Estimates, from a fitted model

Columns: ML-estimated characteristic Debye temperature [K]; ML-estimated point of fusion [K]; ML-estimated formation enthalpy [eV/atom]; ML-estimated shear modulus [GPa]; ML-estimated Young modulus [gigapascals]
Cu<sub>6</sub>O is 312, 1271, -0.20, 42.6, 116
WAu<sub>1.9</sub>S<sub>0.1</sub> is 205, 1636, 0.17, 56, 155
F-43m SnAlPt is 265, 1471, -0.69, 41.1, 113
EuMn2Sn2 is 239, 1285, -0.39, 31.8, 77
Ti<sub>2</sub>Fe is 432, 1614, -0.16, 46.6, 123
ZnH<sub>8</sub>C<sub>2</sub>N<sub>4</sub>Cl<sub>2</sub>O<sub>2</sub> is 287, 522, -0.63, 8.4, 21.3
Mg<sub>0.92</sub>Al<sub>0.08</sub>Pd<sub>1.25</sub>Sb is 258, 1322, -0.67, 33.1, 89
PrGaSb is 241, 1381, -0.92, 35.2, 90